Estimates from a network trained on simulations (not calculations):

With an ML model of a dielectric-dependent hybrid + SOC, we obtain for the Sr0.5Pb0.5TiO3/LaScO3 heterojunction, strained to CaZr0.75Ti0.25O3 (001) (remark: this method failed a lab check) an E_v(Sr0.5Pb0.5TiO3) - E_v(LaScO3) of 0.98 eV.
Calculations on ZnIrSe (space group Pmm2) with ML-r2SCAN+rVV10 yield an estimated energy band gap of 0.00 eV.
Calculations on the (10-10) surface of Ta2Te3 (space group P63/mmc) with ML-r2SCAN+rVV10 yield a work function Φ of 4.63 eV.
Calculations on a pair of Ba_Si and Si_Ba antisite defects in Ba3V6SiGe2O24 (space group Cmc21) (charge: 0) with ML-r2SCAN yield a swap energy ΔE_swap for two nearby atoms of 5.00 eV.
Calculations on the point defect Mn_In in ordered In0.75Al0.25P (space group P-43m) with ML-HSE06 (remark: further charges may be stable) yield a (0/-) acceptor level above the valence band of 0.34 eV.
With ML-r2SCAN, we obtain for MgRh2Y2 (space group P4/mbm) an estimated energy band gap of 0.00 eV.
With ML-r2SCAN, we obtain for the Li3Sr8Ag (221) surface (space group C2/m) a work function Φ of 2.72 eV.
With ML-r2SCAN+rVV10, we obtain for Ta5B6 (010) on an In4Se3 (010) substrate (remark: this method failed a lab check) a W_sep of 1.41 J/m².
With ML-HSE06 + SOC, we obtain for the In0.375Al0.5Ga0.125P/Ge heterojunction, strained to ZnS0.0625Se0.8125Te0.125 (110) (remark: this method failed a lab check) an E_c(Ge) - E_c(In0.375Al0.5Ga0.125P) of -0.20 eV.
Calculations on a-S23Sb21Se56 with ML-r2SCAN (remark: a learned potential made the glass) yield a dielectric constant κ (static) of 15.3.
With ML-r2SCAN, we obtain for the C18H32N4O4 (001) surface (space group P-1) a specific surface energy of 0.07 J/m².
Calculations on the Pt(Ba) alloy at 800 K with ML-r2SCAN yield a GB segregation free energy of -1.92 eV.
Calculations on a-LaSiAlOxNy (La:Si:Al = 53:37:10, O:N = 80:20) with ML-r2SCAN (remark: a learned potential made the glass) yield a form. energy of -3.00 eV/atom.
Calculations on Ba7Si8SO22 (space group C222) with ML-HSE06 yield an estimated energy band gap of 4.76 eV.
With ML-r2SCAN, we obtain for SiMn2NbN4 (space group P21/m) a formation energy of -0.87 eV/atom.
Calculations on AgCr2Se4 (space group R-3m) with ML-r2SCAN+rVV10 yield an estimated energy band gap of 0.00 eV.
With ML-r2SCAN+rVV10, we obtain for a-AlSiOxNy (Al:Si = 88:12, O:N = 68:32) (remark: a learned potential made the glass) a material density of 3.09 g/cm^3.
Calculations on ordered Ba1.5Ca1.5Sn2Se7 (space group Pm) with ML-HSE06 with spin-orbit coupling where it matters, over all directions yield a m_e* of 0.43 m_0.
Calculations on AgPt2Se3 (space group P-3m1) with ML-r2SCAN yield a directionally averaged lattice thermal conductivity κ_l at 300 K for a monoisotopic composition (Peierls–Boltzmann equation, r2SCAN) of 2.04 W/(m K).
Calculations on the Y8Sc7CuI2O29 (021) surface (space group C2/m) with ML-r2SCAN yield a specific surface energy of 1.04 J/m².
Calculations on PdSeBr2 (space group P-1) with ML-r2SCAN+rVV10 yield an estimated energy band gap of 0.94 eV.
Calculations on the Hg0.125Cd0.875S/CdSe heterojunction, strained to ZnTe (001) with ML-HSE06 + SOC (remark: this method failed a lab check) yield an E_c(CdSe) - E_c(Hg0.125Cd0.875S) of 0.03 eV.
With ML-r2SCAN, we obtain for In4Ga5NiPd (space group R3) an intrinsic resistivity at 300 K of 20.6 μΩ-cm.
With an ML model of a dielectric-dependent hybrid + SOC, we obtain for the β-Al1.25In0.5Ga0.25O3/β-Al0.75In0.25GaO3 heterojunction, strained to β-Al0.5In0.25Ga1.25O3 (010) (remark: this method failed a lab check) an E_v(β-Al1.25In0.5Ga0.25O3) - E_v(β-Al0.75In0.25GaO3) of -0.17 eV.
Calculations on Rb3Mn2F7 (space group I4/mmm) with ML-r2SCAN+U (remark: without LO-TO splitting) yield a highest-frequency Γ mode without LO–TO splitting of 407 cm-1.
Calculations on Sr6SbP3 (space group P21/m) with ML-r2SCAN+rVV10 yield a modulus of rigidity (G) of 18.4 GPa.
With ML-r2SCAN, without spin-orbit coupling, averaged at 300 K, over all directions, we obtain for Sr3In2O5F2 (space group I4/mmm) a direction-averaged hole mass of 0.82 m_0.
Calculations on C2/c LaNbO4(22-1) on Cmcm Ta3N5(001) with ML-r2SCAN+rVV10 (remark: this method failed a lab check) yield a W_sep of 1.90 J/m².
With ML-r2SCAN, we obtain for the HfCuGeS (113) surface (space group P4/nmm) a work function Φ of 4.36 eV.
Calculations on La3Mg5Al2Ga3CuSb (space group P-6) with ML-r2SCAN yield a plasma frequency of 2.23 eV.
Calculations on a-SiSrOxNy (Si:Sr = 88:12, O:N = 35:65) with ML-r2SCAN+rVV10 (remark: a learned potential made the glass) yield an energy of formation from the elements of -1.73 eV/atom.
Calculations on Pm4Sc8C3N4O4 (space group Pmmm) with ML-r2SCAN (remark: 4f levels left out) yield an estimated energy band gap of 0.00 eV.